We used a machine-learned model to estimate what the named method would give for every value below; these are not calculations or measurements. Some random noise has been added.

Entry for the Mo(110)-on-ScB2(10-11) (aluminium diboride structure) interface carrying an amount of B equivalent to 1/3 ML (remark: not checked against measurements): ML-predicted r2SCAN work of separation = 4.13 J/m².
Q: What is the ML-predicted r2SCAN interfacial work of separation (both surfaces relaxed, impurity retained by the one that binds it more strongly) for the CuPd(110)/Mo2N(001) (anti-anatase structure) junction incorporating F at 0.42 monolayer coverage (remark: not checked against measurements)? A: 0.8 J/m2.
This section concerns the Sn(100)/HfN(001) (rock salt structure) stack with a sheet density of 8.0e14 H atoms per cm² between the layers (remark: this method has passed no lab check, and failed one on pairs that react), whose relaxed work of adhesion in ML-predicted r2SCAN+rVV10 is 1.5 J/m2.
ML-predicted r2SCAN+rVV10 puts the relaxed work of adhesion for ZnF2(100) (rutile structure) covered first with a sheet density of 1.4e15 H atoms per cm² and then with Ti(0001) (remark: this method has passed no lab check, and failed one on pairs that react) at about 1.62 J/m².
For the Ni(001)/rock salt-type SrO(001) interface after the addition of S at a coverage of 0.22 ML (remark: not checked against measurements), the relaxed adhesion energy (work per area to split the interface, minimized over which surface keeps the impurity) at the ML-predicted r2SCAN level of theory is 0.21 J/m2.
The ML-predicted r2SCAN prediction for the relaxed separation energy per unit area of the Sb(0001)/Sc2O3(110) (bixbyite structure) interface after the addition of an amount of N equivalent to 3/4 ML (remark: not checked against measurements) is about 0.1 J/m².
Based on ML-predicted r2SCAN, the interfacial work of separation (both surfaces relaxed, impurity retained by the one that binds it more strongly) for NiAl(110) bonded to rhenium diboride-type ReB2(10-10) with S at a coverage of 0.56 ML in between (remark: not checked against measurements) is estimated at 0.29 J/m².
[ML-predicted r2SCAN] The relaxed adhesion energy (work per area to split the interface, minimized over which surface keeps the impurity) for a layer of Pd(001) on a substrate of MoO2(100) (tugarinovite structure) with S at a coverage of 0.75 ML sandwiched between them (remark: not checked against measurements) is 0.6 J/m².
The predicted relaxed separation energy per unit area for Re(0001) deposited over O at an areal density of 3.7 nm^-2 on AlN(11-20) (wurtzite structure) (remark: this method failed its lab check), using ML-predicted r2SCAN+rVV10, is about 2.4 J/m².
For a layer of Pd(001) on a substrate of IrO2(110) (rutile structure) with Mg impurities at 8.0e14 cm⁻² sandwiched between them (remark: this method has passed no lab check, and failed one on pairs that react), the work of separation (relaxed, with the impurity staying on whichever surface gives the lower energy) at the ML-predicted r2SCAN+rVV10 level of theory is 3.10 J/m².
